Estimates from a network trained on simulations for known or invented materials

[ML-HSE06 with spin–orbit coupling] Si0.09375Ge0.90625/Al0.8125Ga0.1875As on GaAs(001) (remark: this method failed a lab check): hole barrier from the first layer into the second = 1.1 eV
[ML-r2SCAN] (01-11)-oriented gadolinium oxysulfide surface (space group P-3m1, no. 164): surface energy = 0.8 J/m²
[ML-r2SCAN] Pd₅SiY₃ (space group Imma, no. 74): plasma frequency = 2.9 eV
[ML-r2SCAN, quasi-harmonic to first order] Nb8Al6Pt7Au2 (space group Cmcm): mean linear thermal expansion at 300 K by r2SCAN = 7 10⁻⁶/K